Machine-learning estimates, not calculations

With estimated r2SCAN+rVV10, we obtain for Os(0001) [P63/mmc]/CsPbF3(100) [Pm-3m] (remark: this method failed a lab check: work of separation) a W_sep of 0.86 J m-2.
With estimated r2SCAN+rVV10, we obtain for KNiF3(100) [Pm-3m]/HfZrO4(001) [P-1] [baddeleyite (001)] a W_sep of 1.19 J m-2.
With estimated r2SCAN+rVV10, we obtain for Yb(111) [Fm-3m]/BaS(100) [Fm-3m] (remark: this method failed a lab check: work of separation) a W_sep of 0.75 J m-2.
Calculations on Pm-3m PrCd(100) on P63/mmc WSe2(0001) with estimated r2SCAN+rVV10 (remark: this method failed a lab check: work of separation) yield a W_sep of 1.14 J m-2.